{"formula": "a-Sn0.82Si0.11Zn0.07O1.93", "xc": "ML-r2SCAN+rVV10", "remark": "a learned potential made the glass", "density [g/cm³]": 6.07}
{"formula": "a-Si0.48Mg0.26Ga0.22Zn0.04O1.59", "xc": "ML-r2SCAN+rVV10", "remark": "a learned potential made the glass", "density [g/cm³]": 3.18}
{"formula": "ordered Hf2.5Ti4.5Nb3N5", "sg": "C2/m", "case": "(20-1) slab", "xc": "ML-RPBE", "adsorption energy of O by RPBE [eV]": -2.73}
{"formula": "CuIn2PaSe8", "sg": "P2/m", "xc": "ML-r2SCAN+rVV10", "mean electron mass [m_e]": 0.94}
{"formula": "Hf3TcIn2", "sg": "P4/mmm", "xc": "ML-r²SCAN", "energy of formation [eV/atom]": -0.35}
{"formula": "Ag(111) (Fm-3m)/FeP2(001) (Pnnm)", "xc": "ML-r2SCAN+rVV10", "remark": "this method failed a lab check", "work of separation [J/m²]": 2.10}
{"formula": "HgZrN2", "sg": "Pna21", "case": "Zr on Hg's site", "xc": "ML-HSE06", "remark": "further charges may be stable", "transition level above valence band (+1/0) [eV]": 1.91}
{"formula": "AgFeMoO5", "sg": "P2_1/c", "xc": "ML-HSE06", "estimated band gap [eV]": 3.13}
{"formula": "La6AlCoMo2W4", "sg": "P2_1/m", "case": "(001) slab", "xc": "ML-r²SCAN", "work function [eV]": 2.61}
{"formula": "Pb6SiO8", "sg": "P31c", "case": "(10-11) slab", "xc": "ML-r²SCAN", "surface energy [J/m2]": 0.35}
{"formula": "bilayer VCoTe2", "xc": "ML-r2SCAN+rVV10", "remark": "this method failed a lab check", "work of separation [J/m²]": 0.370}
{"formula": "Y6Ga2S3", "sg": "C2/m", "xc": "ML-r²SCAN", "estimated band gap [eV]": 0.00}
{"formula": "Cs2NaYBr6", "sg": "P2_1/c", "xc": "ML-r2SCAN+rVV10", "mean lattice thermal conductivity with one isotope of each element at 300 K by the Boltzmann equation in r2SCAN [W/(m K)]": 0.35}
{"formula": "Hf6NiAl2", "sg": "P-62m", "xc": "ML-PBEsol", "shear modulus [GPa]": 69}
{"formula": "iridium(IV) sulfide", "sg": "Fd-3m", "case": "(100) slab", "xc": "ML-r²SCAN", "work function [eV]": 5.50}
{"formula": "BaMg2AsP", "sg": "P3m1", "xc": "ML-r²SCAN", "static permittivity": 14.1}
{"formula": "Hg3Ta2O8", "sg": "C2/c", "case": "at 300 K", "xc": "ML-r²SCAN", "isotopically pure lattice thermal conductivity [W/(m K)]": 2.28}
{"formula": "Tl4MnCl6", "sg": "R-3c", "case": "(02-21) slab", "xc": "ML-r2SCAN+U+rVV10", "surface energy [J/m2]": 0.30}
{"formula": "Na4Ca3Br8Cl2", "sg": "F-43m", "xc": "ML-HSE06", "estimated band gap [eV]": 5.85}
{"formula": "Ge2MoF8", "sg": "P-4m2", "xc": "ML-r2SCAN+U", "estimated band gap [eV]": 2.12}
{"formula": "La2O3", "sg": "P-3m1", "xc": "ML-r²SCAN", "electronic permittivity": 4.41}
{"formula": "LaClF2", "sg": "Cmcm", "xc": "ML-HSE06", "estimated band gap [eV]": 6.79}
{"formula": "manganese metal", "sg": "Im-3m", "case": "dilute solid solution of cobalt", "xc": "ML-r²SCAN", "heat of solution from its element [eV]": -0.17}
{"formula": "Ni3Sb on AlN(10-10)", "xc": "ML-r2SCAN with HSE06 band edges", "remark": "this method failed a lab check", "electron barrier [eV]": 2.98}
{"formula": "Si(100) covered by RuO2, with interfacial B", "xc": "ML-r2SCAN with HSE06 band edges", "remark": "this method failed a lab check", "electron barrier [eV]": 0.62}
{"formula": "NaZnPO4", "sg": "Pnma", "case": "(101) surface", "xc": "ML-r²SCAN", "ionization energy [eV]": 5.96}
{"formula": "MgGeAs2", "sg": "I-42d", "case": "Li on Mg's site", "xc": "ML-r2SCAN with HSE06 band edges", "remark": "further charges may be stable", "transition level above valence band (0/-1) [eV]": 0.02}
{"formula": "InAlP2(110) covered by YSi", "xc": "ML-r²SCAN", "interface energy [J/m²]": -0.44}
{"formula": "Rb3ReO5", "sg": "P-42_1m", "case": "O_{i}", "xc": "ML-DD-RSH-CAM", "remark": "further charges may be stable", "transition level above valence band (0/-1) [eV]": 4.35}
{"formula": "AlN(000-1) covered by CoSn2", "xc": "ML-r2SCAN with HSE06 band edges", "remark": "this method failed a lab check", "electron barrier [eV]": 3.33}
{"formula": "interface between Sb(0001) and YF3(111)", "xc": "ML-r2SCAN+rVV10", "remark": "this method failed a lab check", "work of separation [J/m²]": 0.26}
{"formula": "InN–Al0.125Ga0.875N heterointerface, (0001) orientation, at the in-plane lattice constant of GaN", "xc": "ML-HSE06+SOC", "remark": "this method failed a lab check", "hole barrier from the first layer into the second [eV]": 0.91}